Estimates, from a fitted model

ML-estimated highest zone-centre phonon frequency [cm-1]:
Ba5 S12 Sn3: 380
Au1 N2 Na1: 1300
Br8 In2 Os1 Rb2 Te2: 250
Na₀.₃Li₀.₇VO₃: 990
Ni0.11Cu0.89Al2O4: 800